Machine-learning estimates, not calculations

Formula; Functional; Remark; Work of separation [J/m²]
I-43d Y2C3(100)/P-4m2 AlGaAs2(001) [zincblende (100)]; ML-r2SCAN+rVV10; this method failed a lab check: work of separation; 2.09
Fd-3m TiW(100) [bcc (100)]/R-3c LaAlO3(11-20); ML-r2SCAN+rVV10; this method failed a lab check: work of separation; 2.04
P6_3/mmc Tm(0001)/P-3m1 La2O3(01-11); ML-r2SCAN+rVV10; this method failed a lab check: work of separation; 1.74
Im-3m Cs(110)/Pm-3m Ni3Si(111); ML-r2SCAN+rVV10; -; 1.17
Fm-3m Ni(111)/F-43m GaSb(110); ML-r2SCAN+rVV10; this method failed a lab check: work of separation; 2.21
Pm-3m HoMg(100)/I4/mcm Hf2Si(101); ML-r2SCAN+rVV10; -; 2.69
Fm-3m Au(100) on Fm-3m ErSb(100); ML-r2SCAN+rVV10; -; 1.78
P-3m1 Mg3Nb6O11(11-20)/Pm-3m CsAu(110); ML-r2SCAN+rVV10; -; 1
P2_13 RhSi(110)/Pnma LaYO3(100); ML-r2SCAN+rVV10; this method failed a lab check: work of separation; 1.54
P63/mmc AuSn(10-11) on P42/ncm AuI(001); ML-r2SCAN+rVV10; this method failed a lab check: work of separation; 0.42
Pm-3m ScPd3(110) on Cmm2 V2MoO8(010); ML-r2SCAN+rVV10; this method failed a lab check: work of separation; 3.02
P4/mbm KAlF4(001)/P-42_1m BaS3(001); ML-r2SCAN+rVV10; -; 0.17